Read every value below as a machine-learned estimate of what the stated method would give, not as a calculation or measurement. Some random noise has been added.

The surrogate HSE06 prediction for the neutral complex binding energy of InGaAs2 (P-4m2) containing substitutional Sb on the Ga site and an interstitial Cu atom as nearest neighbours is about 0.2 eV.
In this work, the neutral-pair binding energy for a defect pair in zinc-blende GaSb with the Nb_Ga substitutional defect next to the As_Sb substitutional defect at the surrogate HSE06 level is about 0.7 eV.
Property: neutral-state binding energy; system: the first-neighbour pair formed by Se on the Te sublattice and a single H atom replacing Te in zinc-blende CdTe; surrogate HSE06 value: 0.4 eV.
Note on a defect pair in HfO2 (Pca21) with substitutional Ba on the Hf site next to one Sc atom in an interstitial position: binding energy (neutral pair relative to its separate neutral parts, positive if bound) with surrogate HSE06 is about 6.0 eV.
The surrogate HSE06 functional places the binding energy (neutral pair relative to its separate neutral parts, positive if bound) for the 1NN complex of the C-on-Se substitution with the As-on-W substitution in monolayer WSe2 at 0.39 eV.
Based on surrogate HSE06, the binding energy (neutral pair relative to its separate neutral parts, positive if bound) for one C atom in an interstitial position and vanadium at an interstitial site in adjacent positions in the GeO2 (P42/mnm) lattice is estimated at 1.4 eV.
This section concerns one Si atom in place of a host S atom directly beside O on the S sublattice in zinc-blende ZnS, whose defect-pair binding energy (all species neutral, positive for attraction) in surrogate HSE06 is about 0.1 eV.
With surrogate HSE06, the binding energy (separated minus paired, all defects neutral) for substitutional F on the N site directly beside interstitial Co in wurtzite GaN is 1.5 eV.
We consider Cd on the Ca sublattice next to Si at a site normally held by F in CaF2 (remark: all defects neutral), for which the surrogate HSE06 defect-defect binding energy is 0.8 eV.
The value we adopt for the surrogate HSE06 binding energy (separated minus paired, all defects neutral) of the first-neighbour pair formed by the In-on-Hf substitution and the Hf vacancy in polar orthorhombic HfO2 is about -1.4 eV.
Note that the surrogate HSE06 pair binding strength (energy by which the neutral pair lies below its separate neutral constituents) for the Sn-on-Zr substitution paired with the B_Si substitutional defect at nearest-neighbour distance in zircon, ZrSiO4 is 1.0 eV.
Q: What is the surrogate HSE06 pair binding energy (energy of the isolated neutral defects minus that of the neutral pair) for the 1NN complex of a single H interstitial with an interstitial Ag atom in ZnS (F-43m)? A: 0.78 eV.
Note that the surrogate HSE06 pair binding energy for ZrO2 (P21/c) containing a single Ca atom replacing Zr and the Pt_i defect as nearest neighbours (remark: all defects neutral) is 5.54 eV.
